{"formula": "BaAlAsTe", "sg": "R3m", "case": "K on Ba's site", "xc": "ML-HSE06 hybrid DFT", "remark": "further charges may be stable", "transition level above valence band (0/-1) [eV]": 0.1}
{"formula": "orthorhombic ZnSnAsP", "sg": "I2_12_12_1", "case": "Ir on the Zn site (Ir_Zn)", "xc": "ML-HSE06 hybrid DFT", "remark": "further charges may be stable", "transition level above valence band (0/-1) [eV]": 0.9}
{"formula": "cubic PtSiS", "sg": "P2_13", "case": "N on the S site (N_S)", "xc": "ML-r²SCAN+rVV10 with HSE06 band edges", "remark": "further charges may be stable", "transition level above valence band (0/-1) [eV]": 0.3}
{"formula": "orthorhombic BaLaAuSeS2", "sg": "Cmcm", "case": "Mg on the La site (Mg_La)", "xc": "ML-r²SCAN+rVV10 with HSE06 band edges", "remark": "further charges may be stable", "transition level above valence band (0/-1) [eV]": 0.2}
{"formula": "rhombohedral Zn3GaAlSe6", "sg": "R3", "case": "Mg on the Al site (Mg_Al)", "xc": "ML-r²SCAN with HSE06 band edges", "remark": "further charges may be stable", "transition level above valence band (0/-1) [eV]": 0.5}
{"formula": "SnGeO4", "sg": "Cmmm", "case": "Mn on Sn's site", "xc": "ML-r²SCAN with HSE06 band edges", "remark": "further charges may be stable", "transition level above valence band (0/-1) [eV]": 2.8}
{"formula": "tetragonal Al2GeSe", "sg": "I-42d", "case": "La on the Al site (La_Al)", "xc": "ML-DD-RSH-CAM", "remark": "further charges may be stable", "transition level above valence band (0/-1) [eV]": 1.9}
{"formula": "monoclinic Ba2Ti4O9F2", "sg": "C2/m", "case": "Al on the Ti site (Al_Ti)", "xc": "ML-r²SCAN with HSE06 band edges", "remark": "further charges may be stable", "transition level above valence band (0/-1) [eV]": 1.2}
{"formula": "monoclinic Cs2CdPH", "sg": "P2_1/m", "case": "H vacancy defect (Vac_H)", "xc": "ML-DD-RSH-CAM", "remark": "further charges may be stable", "transition level above valence band (0/-1) [eV]": 2.3}
{"formula": "hexagonal SrAgP", "sg": "P6_3/mmc", "case": "Si on the P site (Si_P)", "xc": "ML-r²SCAN with HSE06 band edges", "remark": "further charges may be stable", "transition level above valence band (0/-1) [eV]": 0.0}
{"formula": "cubic Ag3NbSe4", "sg": "P-43m", "case": "antisite Nb on the Ag sublattice (Nb_Ag)", "xc": "ML-DD-RSH-CAM", "remark": "further charges may be stable", "transition level above valence band (0/-1) [eV]": 2.3}
{"formula": "trigonal BaCu2SnSe4 (CBTSe)", "sg": "P3_121", "case": "Sc on the Sn site (Sc_Sn)", "xc": "ML-HSE06 hybrid DFT", "remark": "further charges may be stable", "transition level above valence band (0/-1) [eV]": 0.1}
{"formula": "tetragonal BeMgGe2Se4", "sg": "I-4", "case": "Se vacancy defect (Vac_Se)", "xc": "ML-HSE06 hybrid DFT", "remark": "further charges may be stable", "transition level above valence band (0/-1) [eV]": 1.1}
{"formula": "tetragonal Ta2RuPtSn2", "sg": "I-42d", "case": "Ni on the Sn site (Ni_Sn)", "xc": "ML-r²SCAN with HSE06 band edges", "remark": "further charges may be stable", "transition level above valence band (0/-1) [eV]": 0.6}
{"formula": "monoclinic Mg2P2O7 (magnesium pyrophosphate)", "sg": "P2_1/c", "case": "C on the P site (C_P)", "xc": "ML-r²SCAN+rVV10 with HSE06 band edges", "remark": "further charges may be stable", "transition level above valence band (0/-1) [eV]": 2.4}
{"formula": "monoclinic Ge2TeSe", "sg": "Pm", "case": "H interstitial (H_i)", "xc": "ML-HSE06 hybrid DFT", "remark": "further charges may be stable", "transition level above valence band (0/-1) [eV]": 0.0}